Estimated by a model fitted to DFT

Within estimated r2SCAN+rVV10, CaPdF6(01-12) with a Pd3Te2(021) overlayer (remark: this method failed a lab check: work of separation) is found to have a work of interfacial separation of 0.98 J m-2.

Within estimated r2SCAN+rVV10, Ni3Se2(10-11) with a Ti8C5(01-12) overlayer is found to have a work of interfacial separation of 2.5 J m-2.

ScPt(111) with a LaPt2(111) overlayer was studied in estimated r2SCAN+rVV10, where its work of interfacial separation equals 2.63 J m-2.

YCuS2(001) with a Ga(111) overlayer was studied in estimated r2SCAN+rVV10 (remark: this method failed a lab check: work of separation), where its work of interfacial separation equals 0.66 J m-2.

Within estimated r2SCAN+rVV10, R-3m RbHoSe2(0001) on P21/c Bi2O3(010) is found to have a work of interfacial separation of 0.37 J m-2.

Within estimated r2SCAN+rVV10, B(10-11) with a Mo(110) overlayer (remark: this method failed a lab check: work of separation) is found to have a work of interfacial separation of 4.51 J m-2.

Within estimated r2SCAN+rVV10, Cs2TeCl6(110) with an YGa2(0001) overlayer (remark: this method failed a lab check: work of separation) is found to have a work of interfacial separation of 2.67 J m-2.

Within estimated r2SCAN+rVV10, SnF3(100) with a TiAlN2(001) [rock salt (100)] overlayer (remark: this method failed a lab check: work of separation) is found to have a work of interfacial separation of 1.87 J m-2.

Within estimated r2SCAN+rVV10, CoSi(111) with a Mo2C(010) overlayer is found to have a work of interfacial separation of 4.46 J m-2.

Within estimated r2SCAN+rVV10, TaNi3(100) with a PdHg(110) overlayer is found to have a work of interfacial separation of 3.21 J m-2.

CsPbCl3(100) with a Hg3S2Cl2(100) overlayer was studied in estimated r2SCAN+rVV10, where its work of interfacial separation equals 0.37 J m-2.

Within estimated r2SCAN+rVV10, Fd-3m YPt2(111) on P6322 Ni3N(0001) is found to have a work of interfacial separation of 3.87 J m-2.